Surrogate-model predictions for known or invented materials (not calculations).

Task: estimate the ML-DFT (r2SCAN) result for ZrIrPtV (I4̄m2, tetragonal).
Answer: shear modulus 91 GPa

Task: estimate the ML-DFT (r2SCAN) result for Ca₄MnO₅ (I4/m, tetragonal).
Answer: shear modulus 77 GPa

Q: What does ML-DFT (r2SCAN) give for MgAlZn2InGa3O10 (P-1)?
A: The shear modulus is 65 GPa.

Q: What does ML-DFT (r2SCAN) give for AlW8Si (Cmmm)?
A: The shear modulus is 141 GPa.

Q: What does ML-DFT (r2SCAN) give for YAgOTe (P4/nmm, tetragonal)?
A: The shear modulus is 33.5 GPa.

Q: What does ML-DFT (r2SCAN) give for Cr₃₅N₃₆ (P3̄1m, trigonal)?
A: The shear modulus is 194 GPa.

Q: What does ML-DFT (r2SCAN) give for NiLaGa₂TaO₅(AsO₄) (P2₁2₁2₁, orthorhombic)?
A: The shear modulus is 62 GPa.

Task: estimate the ML-DFT (r2SCAN) result for alpha-AgCuPO₄.
Answer: shear modulus 28.5 GPa